ML estimates for materials that may not exist (not simulated directly)

crystal, space group, case, method, remark, result
B12F3H9N2Si, P-1, -, ML-r²SCAN+rVV10, -, effective mass of holes 7.9 mₑ
CuSe4Y, P4/nbm, -, ML-DFT (r2SCAN), -, electron band mass 0.42 mₑ
NiO6Y2Zn, R-3, -, ML-r²SCAN+U, -, electron band mass 1.73 mₑ
amorphous Ta2O5-doped SiO2 (1.5 mol% Ta2O5), -, -, an ML model of a learned potential, -, mass density (ρ) 2.34 g/cm3
amorphous Si0.89B0.11O0.29N1.1, -, -, ML-DFT (r2SCAN), a learned potential made the glass, static dielectric constant 7.43
amorphous TiO2-HfO2-Bi2O3 (molar ratio 45.9:36.5:17.6), -, -, ML-r²SCAN with HSE06's shift, a learned potential made the glass; this method failed a lab check, estimated optical band gap E_g from the Tauc plot 3.82 eV
Ag6F24Rh3Zn2, P-31c, -, ML-DFT (r2SCAN), -, ΔE_f -1.67 eV atom⁻¹
ordered Sn0.5Si0.5O2, P3121, "Sn/Si site exchange, charge: 0", ML-DFT (r2SCAN), -, close anti-site pair energy 1.95 eV
ClCrOSb(100), Pmm2, -, ML-DFT (r2SCAN), -, work function 4.82 eV
LaO12Sb2ScTi2, P2/c, -, ML-DFT (r2SCAN), -, ΔE_f -2.84 eV atom⁻¹
junction between Sr0.5Ba0.5TiO3 and LaScO3 on SrTiO3(001), -, -, an ML model of a dielectric-dependent hybrid+SOC, this method failed a lab check, conduction band offset of LaScO3 with respect to Ba0.5Sr0.5TiO3 2.70 eV
CaC4(PO4)6, R-3, -, ML-DFT (r2SCAN), -, electron band mass 3.0 mₑ
monoclinic XeF4(10-2) grown on monoclinic HfZrO4(10-2) [ferroelectric hafnia (210)], -, -, ML-r²SCAN+rVV10 with HSE06 band edges, -, valence band offset of XeF4 with respect to HfZrO4 -1.15 eV
amorphous Ga43Se34Sb16In7, -, -, ML-r²SCAN+rVV10, a learned potential made the glass, tensile modulus 49.4 GPa
YInN2, R-3m, carriers: electrons, "ML-HSE06 with spin-orbit coupling where it matters, over all directions", -, electron band mass 0.29 mₑ
TiAl(101)/Y2SiO5(001) (X2 oxyorthosilicate type), -, -, ML-r²SCAN+rVV10 with HSE06 band edges, -, E_c − E_F at the interface 2.40 eV
cubic SrSe(100) grown on SiO2(101) [P41212], -, -, ML-r²SCAN+rVV10 with HSE06 band edges, -, valence band offset of SrSe with respect to SiO2 3.14 eV
Pt, Fm-3m, dilute Sc solute, ML-DFT (r2SCAN), -, solution energy relative to the elemental solute -4.37 eV
AlGdO3, Imma, -, ML-DFT (r2SCAN), -, high-frequency dielectric constant 4.25
Br4KNa2Rb, P2/m, -, ML-r²SCAN+rVV10, -, electron band mass 0.36 mₑ
Zn(0001)/HfO2(−111) (baddeleyite structure), -, -, ML-r²SCAN+rVV10, this method failed a lab check, work of separation 0.63 J m⁻²
ZrW2O8, P213, V on Zr's site, ML-r²SCAN with HSE06 band edges, further charges may be stable, (+/0) level relative to the valence band maximum 2.30 eV
BBaKO3, C2/m, -, ML-DFT (r2SCAN), -, electron band mass 0.59 mₑ
Y3Rh3InAu2, Amm2, -, ML-DFT (r2SCAN), -, intraband plasma frequency 3.46 eV